Machine-learning estimates, not calculations

baddeleyite-type HfO2, B–N defect pair (B(Hf)–N(O)) by ML-estimated HSE06 → Eb (positive = bound) for (B(Hf)–N(O)) (q = +2) formed from B(Hf) (q = -1) + N(O) (q = +3) 3.75 eV
zinc-blende InP, Be–Te defect pair (Be(In)–Te(P)) by ML-predicted HSE06 → Eb (positive = bound) for (Be(In)–Te(P)) (q = 0) formed from Be(In) (q = -1) + Te(P) (q = +1) 0.64 eV
MgO in Fm-3m, P on O's site next to Sn on Mg's site by ML-HSE06 → Eb (positive = bound) for (P(O)–Sn(Mg)) (q = +1) formed from P(O) (q = -1) + Sn(Mg) (q = +2) 2.13 eV
hexagonal GaN, Al–Ti defect pair (Al(Ga)–Ti(Ga)) by ML-HSE06 → Eb (positive = bound) for neutral pair from neutral constituents 0.01 eV
diamond cubic Si in Fd-3m, Al on Si's site next to interstitial Mn by ML-predicted HSE06 → Eb (positive = bound) for (Al(Si)–Mn(i)) (q = 0) formed from Al(Si) (q = -1) + Mn(i) (q = +1) 0.73 eV
2H-MoS2, Mg–N defect pair (Mg(Mo)–N(i)) by surrogate HSE06 → Eb (positive = bound) for (Mg(Mo)–N(i)) (q = -1) formed from Mg(Mo) (q = -2) + N(i) (q = +1) 1.72 eV
β-Si3N4, P–Y defect pair (P(Si)–Y(Si)) by ML-estimated HSE06 → Eb (positive = bound) for Fermi level at the conduction band minimum -0.85 eV
cassiterite (SnO2), Cd–Fe defect pair (Cd(Sn)–Fe(Sn)) by ML-estimated HSE06 → Eb (positive = bound) for (Cd(Sn)–Fe(Sn)) (q = +1) formed from Cd(Sn) (q = 0) + Fe(Sn) (q = +1) 0.83 eV